Estimated by a model fitted to DFT

| Formula | Method | Remark | Work of separation [J m⁻²] |
|---|---|---|---|
| P63/mmc Hf3Al3C5(0001) on Pn-3m Cu2O(111) | estimated r2SCAN+rVV10 | this method failed a lab check: work of separation | 2.55 |
| NiSi2(111) on TaTe4(100) | estimated r2SCAN+rVV10 | - | 0.64 |
| KBrO3(11-20) on Ge(100) | estimated r2SCAN+rVV10 | - | 0.93 |
| Bi4Se3(0001) on Zr2Si(211) | estimated r2SCAN+rVV10 | - | 2.08 |
| Yb(111) on WSi2(001) | estimated r2SCAN+rVV10 | - | 2.98 |
| TaGe2(0001) on SrNb4O6(001) | estimated r2SCAN+rVV10 | - | 1.62 |
| NdZn(110) on RuO2(100) | estimated r2SCAN+rVV10 | - | 4.15 |
| LuNiSb(110) on ZnTe(110) | estimated r2SCAN+rVV10 | - | 1.7 |
| TaN(10-11) [P-62m] on Ta2GaC(0001) | estimated r2SCAN+rVV10 | - | 4.47 |
| β-Co(100) on SrTiO3(110) | estimated r2SCAN+rVV10 | this method failed a lab check: work of separation | 1.3 |
| β-Co(100) on NiSi3P4(100) | estimated r2SCAN+rVV10 | this method failed a lab check: work of separation | 3.37 |
| Pm-3m PrHg(110) on Pnma Cr3C(011) | estimated r2SCAN+rVV10 | - | 3.07 |
| V2C(111) on VNi3(101) | estimated r2SCAN+rVV10 | - | 5.07 |
| CaMg2Sb2(0001) on Sr2PdO3(001) | estimated r2SCAN+rVV10 | - | 1.22 |
| ScTe(10-11) on ZrTe(10-10) | estimated r2SCAN+rVV10 | - | 0.75 |
| Cu(100) on YMg(110) | estimated r2SCAN+rVV10 | - | 2.71 |